These notes report only estimates from a machine-learned model of what the named methods would give, not calculations or measurements. Some random noise has been added.

ML-DFT (r2SCAN) | Ta at an interstitial site at the plane of contact between Mo₃Ga and Si(001) (remark: an idealized interface) | segregation energy (best interface site versus semiconductor bulk, negative values favour pile-up) | -3.2 eV
This section concerns the Ru(0001)-on-B-terminated HfB₂(0001) (aluminium diboride structure) interface carrying 0.11 ML of N (remark: not checked against measurements), whose relaxed separation work (lower of the values for leaving the impurity on the film or on the substrate) in ML-DFT (r2SCAN) is about 3.60 J m⁻².
In this work, the segregation energy per dopant atom for an interface between YZn (relaxed from COD 1541248) and Si(110) containing the Ti interstitial (remark: an idealized interface) at the ML-DFT (r2SCAN) level is -2.14 eV.
The value we adopt for the ML-hybrid DFT (HSE06) E_b (energy cost of separating the pair) for neutral defects of Bi on O's site next to H on O's site in β-Ga2O3 (C2/m) is -0.4 eV.
This section concerns the Ag interstitial at the interface between W and Si(110) (remark: an idealized interface), whose segregation energy (dopant energy at the best interface site minus that inside the semiconductor) in ML-DFT (r2SCAN) is -2.1 eV.
With the ML-DFT (r2SCAN) functional, the work of adhesion (energy per area to part the interface into relaxed surfaces, leaving the impurity where the energy is lower) for a layer of Ir(001) on a substrate of Bi₂O₃(010) (bismite structure) with F at an areal density of 9.9 nm^-2 sandwiched between them (remark: not checked against measurements) works out to 0.5 J m⁻².
For a pair made of interstitial Ru and a substitutional Sb impurity at the Ge site in zinc-blende SiGe (No. 216, chemically ordered alloy), the association energy (isolated defects minus complex) for neutral pair from neutral constituents at the ML-hybrid DFT (HSE06) level of theory is 0.3 eV.
Evaluating the binding energy (positive if they attract) (between neutral defects) for substitutional Ga adjacent to a Cu interstitial in germanium with ML-hybrid DFT (HSE06) gives 1.5 eV.
What does ML-DFT (r2SCAN) give for the dopant segregation energy (best interface site relative to the semiconductor interior, negative if the interface is preferred) of a single N interstitial at the interface of ZrGe (FeB type) on Si(001) (remark: an idealized interface)? -2.3 eV.
Next is the ScSi/Si(111) interface with Mg at a site normally held by Si (remark: an idealized interface), where ML-DFT (r2SCAN) puts the bulk-to-interface transfer energy (dopant energy at the best interface site minus that in the semiconductor) at -2.11 eV.
What does ML-DFT (r2SCAN) give for the dopant segregation energy (positive if the dopant prefers the semiconductor interior to every interface site) of the YGa₆/Si(001) heterointerface hosting a substitutional As atom (remark: an idealized interface)? about -0.5 eV.
